The (0001) surface of HoGa2 (space group P6/mmm) was studied in ML-RPBE, where its adsorption energy of O by RPBE equals -2.45 eV. CaHf6AlGa3C6 (space group P-3m1) was studied in ML-r²SCAN, where its plasma frequency equals 3.46 eV. Within ML-r²SCAN, ErPdIn (space group P-62m) is found to have a resistivity at 300 K of 48 μΩ cm. Ni2ZnGe4 (space group Cc) was studied in ML-r²SCAN, where its plasma frequency equals 4.06 eV.